Neural-network predictions for materials that may not exist (not calculations)

ML-r2SCAN+rVV10 with HSE06 band edges run on MgSb2Te4 [C2/m], Mg vacancy (remark: further charges may be stable) finished: E(0/-) - E_VBM = 0.02 eV
ML-r2SCAN with HSE06 band edges run on PtO2 [Pnnm], Ag on Pt's site (remark: further charges may be stable) finished: E(0/-) - E_VBM = 0.85 eV
ML-r2SCAN+rVV10 with HSE06 band edges run on LaAs2 [P21/c], C on As's site (remark: further charges may be stable) finished: E(0/-) - E_VBM = 0.16 eV
ML-r2SCAN with HSE06 band edges run on Cs3BeH5 [#140], Ba_i defect (remark: further charges may be stable) finished: E(0/-) - E_VBM = 3.67 eV
ML-r2SCAN with HSE06 band edges run on CaAl2O4 [Pna21], N on O's site (remark: further charges may be stable) finished: E(0/-) - E_VBM = 2.89 eV
ML-HSE06 run on potassium magnesium trifluoride [#221], S_F defect (remark: further charges may be stable) finished: E(0/-) - E_VBM = 5.38 eV
ML-DD-RSH-CAM run on PtP2O6 [#53], V_O defect (remark: further charges may be stable) finished: E(0/-) - E_VBM = 4.81 eV
ML-r2SCAN with HSE06 band edges run on Ba6CaTi(BO3)6 [#148], Al_Ti defect (remark: further charges may be stable) finished: E(0/-) - E_VBM = 1.34 eV